Crystal & Symmetry & Case & Method & Ionization energy [eV] \\
\hline
RbGaPo2 (21-1) & C2/c & from the bulk band edges & ML-r2SCAN meta-GGA & 4.50 \\
TlSc3S5 & P21/m & (320) surface, from the bulk band edges & ML-HSE06 hybrid DFT & 5.95 \\
KRuTeO6 (11-22) & P312 & from the bulk band edges & ML-r2SCAN meta-GGA & 6.32 \\
HNbO2F2 & P21/c & (10-1) surface, from the bulk band edges & ML-HSE06 hybrid DFT & 9.85 \\
Ca6SeS5 (20-1) & C2/m & from the bulk band edges & ML-r2SCAN+rVV10 & 5.05 \\
germanium dichloride (001) & C2/m & from the bulk band edges & ML-r2SCAN+rVV10 & 6.47 \\
Ra2CaWO6 (100) & I4/m & from the bulk band edges & ML-HSE06 hybrid DFT & 6.63 \\
CuZn2InS4 (110) & I-4 & from the bulk band edges & ML-r2SCAN+rVV10 & 5.49 \\
MnH3C7O3 (001) & P-1 & from the bulk band edges & ML-r2SCAN meta-GGA & 5.49 \\
iron(III) tantalate (010) & P2/c & from the bulk band edges & ML-HSE06 hybrid DFT & 8.01 \\
LiZnPO4·H2O (100) & Pna2_1 & from the bulk band edges & ML-r2SCAN meta-GGA & 7.30 \\
NaPu2F7 (01-15) & R-3m & from the bulk band edges & ML-HSE06 hybrid DFT & 6.20 \\
Sr2Ta6O15(TeO3)2 (221) & P-1 & from the bulk band edges & ML-HSE06 hybrid DFT & 8.17 \\
RaPt2S3 & P41212 & (001) surface, from the bulk band edges & ML-r2SCAN meta-GGA & 3.92 \\
CaInAlS4 (11-1) & P2 & from the bulk band edges & ML-r2SCAN meta-GGA & 6.66 \\
CsHfAsS & P21/m & (001) surface, from the bulk band edges & ML-r2SCAN meta-GGA & 1.72 \\
LiTcSiO4·H2O (100) & Pna2_1 & from the bulk band edges & ML-r2SCAN meta-GGA & 5.49 \\
NiTaF7 (10-1) & P2_1/m & from the bulk band edges & ML-HSE06 hybrid DFT & 10.62 \\
LaFe(PO4)2 (100) & C2 & from the bulk band edges & ML-HSE06 hybrid DFT & 9.68 \\
Rb3Bi2ScS6 & C2/m & (40-1) surface, from the bulk band edges & ML-r2SCAN+rVV10 & 4.50 \\
Cd2SO4 (101) & I-42m & from the bulk band edges & ML-HSE06 hybrid DFT & 6.58 \\
Na2CuV2O4N6·2H2O (21-1) & P2_1/c & from the bulk band edges & ML-HSE06 hybrid DFT & 6.68 \\
Mg3V6O11 (10-10) & P-3m1 & from the bulk band edges & ML-HSE06 hybrid DFT & 4.42 \\
Rb3PaS4 (100) & Cmmm & from the bulk band edges & ML-r2SCAN meta-GGA & 3.91 \\